At the ML-r²SCAN level, the Cu3Fe2ZrO9 (110) surface in F-43m shows a surface energy of 1.16 J/m2.
According to ML-r²SCAN, the AgTiZrHf (110) surface in P4mm has a surface energy of 1.77 J/m2.
At the ML-r²SCAN level, the SnMoZr (001) surface in Pnma shows a surface energy of 1.68 J/m2.
According to ML-r²SCAN, the NiSc3 (001) surface in Pnma has a surface energy of 1.44 J/m2.
According to ML-r²SCAN, the (10-10) surface of BaMnO3 in P-6m2 has a surface energy of 0.77 J/m2.
According to ML-LDA, the Na2GeTe3 (010) surface in Imm2 has a surface energy of 0.23 J/m2.
At the ML-GGA-PBEsol level, the (2-1-19) surface of ZrV3Cr4Al4 in R3 shows a surface energy of 2.37 J/m2.
According to ML-r²SCAN, a (11-23)-oriented surface of NaMgF3 (sodium magnesium fluoride) in R3c has a surface energy of 0.92 J/m2.